Machine-learning estimates, not calculations

formula & symmetry & system & functional & result \\
\hline
MgO & - & complex of Mg-site Ge and Mg-site B & ML-predicted DFT-HSE06 & binding energy for B$_{Mg}$ (q = +1) + Ge$_{Mg}$ (q = +2) -> (B$_{Mg}$-Ge$_{Mg}$) (q = +3) (positive if bound) 0.15 eV \\
tetragonal GeO$_{2}$ & - & complex of Ge-site Sr and Ge-site Al & ML-DFT-HSE06 & binding energy for Al$_{Ge}$ (q = 0) + Sr$_{Ge}$ (q = +1) -> (Al$_{Ge}$-Sr$_{Ge}$) (q = +1) (positive if bound) 1.22 eV \\
beta-Ga2O3 & C2/m & Mo on Ga's site next to Mo on Ga's site & ML-predicted DFT-HSE06 & binding energy for E$_{F}$ at the CBM (positive if bound) 0.19 eV \\
GaAs & - & complex of a Co interstitial and an As-on-Ga antisite defect & ML-estimated DFT-HSE06 & binding energy for E$_{F}$ at the VBM (positive if bound) -0.74 eV \\
monoclinic HfO$_{2}$ & P2$_{1}$/c, no. 14 & complex of a Cu interstitial and a Hf monovacancy & ML-estimated DFT-HSE06 & binding energy for Fermi level at the host's own trapped hole's level (positive if bound) 0.73 eV \\
A-La$_{2}$O$_{3}$ & - & complex of a H interstitial and a Cr interstitial & ML-predicted DFT-HSE06 & binding energy for Cr$_{i}$ (q = 0) + H$_{i}$ (q = -1) -> (Cr$_{i}$-H$_{i}$) (q = -1) (positive if bound) 0.34 eV \\
monoclinic ZrO$_{2}$ & - & complex of Zr-site Hf and Zr-site Ba & ML-predicted DFT-HSE06 & binding energy for Ba$_{Zr}$ (q = +1) + Hf$_{Zr}$ (q = 0) -> (Ba$_{Zr}$-Hf$_{Zr}$) (q = +1) (positive if bound) 0 eV \\
beta-Si3N4 & P63/m & Li on Si's site next to P on Si's site & surrogate DFT-HSE06 & binding energy for Li$_{Si}$ (q = -2) + P$_{Si}$ (q = +1) -> (Li$_{Si}$-P$_{Si}$) (q = -1) (positive if bound) 1.69 eV \\